Estimated by a model fitted to DFT

estimated HSE06 gives S on the O site beside a Mg atom occupying a Sn site in rutile SnO2 (P42/mnm) a binding energy, neutral complex from neutral partners of 2.91 eV.
estimated HSE06 predicts that Mg on Si's site next to Sc on Si's site in α-quartz SiO2 has a binding energy (attraction positive) for Mg_Si(0) + Sc_Si(0) → Mg_Si–Sc_Si(0) of 2.72 eV.